Estimates, from a fitted model

# ML-estimated shear modulus G [GPa]; ML-estimated volume per atom [Å^3]; ML-estimated Debye temperature Θ_D [K]
trigonal Mg2.4Zn0.6Bi2 (P-3m1, No. 164) | 15.1 27.4 176
Cs3PdBr3F22 | 6.8 17.22 163
cubic Mn23B6 (Fm-3m, No. 225) | 115 10.29 553
Ag0.92Ge0.08 | 26.6 16.99 203
BaCaSi2O6 | 45.6 13.83 457
TaGe0.8Si1.2 | 134 15.19 480
Mg2Ge0.474Si0.316Sn0.2Sb0.01 | 43.3 22.4 461
SrCS3 (Pnma) | 14.9 22.0 267
BaFe2Sb2 | 30.8 24.1 245
As0.99P0.01 | 28.9 22.0 266
Cr2Ge2Bi2O9 | 64 12.47 415
Ca2Yb2HgO6 | 53 14.02 353
Mg3Sb0.995In0.0298Bi0.9651Te0.01 | 14.8 26.6 195
Hg2.4Ni0.6N2 (Ia-3) | 24.6 16.95 167
Si2O | 45.0 16.45 527
DyCoPb | 40.0 21.0 225
CGeMo2 | 104 12.93 433
Ni2CO4 | 69 9.39 576
PrC0.686Se0.294 | 44.3 21.7 289
Ti2AlC0.3N0.7 | 121 13.18 719
LaMgPt2Sb2 | 43.0 22.3 241
CoSiSe3 | 20.9 21.4 226
cubic Ti2Al2O7 (Fd-3m, No. 227) | 122 9.57 772
CuSi2 | 54 15.55 475
VGe2 | 107 14.89 492
In0.2Si0.8B2Mo5 | 139 12.67 485
CaSnS3 | 27.8 22.3 303
NaSrF3 | 30.0 14.97 391
CsZnF3 | 23.0 17.15 272
Sb2S5 | 13.3 24.7 207
hexagonal Sr3Nb2CuO9 (P63/m, No. 176) | 63 12.80 423
Al2GeC | 73 14.50 527